Values estimated by a neural network for known or invented materials

ML-DFT-r2SCAN predicts that the (001) facet of Zr₂TiAg₃ [#139] has a surface energy per unit area of 1.22 J m-2.
ML-DFT-r2SCAN gives Y₂MgHfN [#123] an enthalpy of formation of -0.75 eV per atom.
ML-DFT-r2SCAN predicts that (Sr,Y)O_x-inserted amorphous SiO₂/HfO₂ (inserted cations: 75% Sr, 25% Y) (remark: a learned potential made the glass; this method failed a lab check; the HfO2 is largely crystalline) has a V_t shift of -1.012 V.
ML-r2SCAN+rVV10 gives cubic Mg₂Sn (111) with a monoclinic MoO₂ (010) overlayer (remark: this method failed a lab check) a separation work of 1.21 J m-2.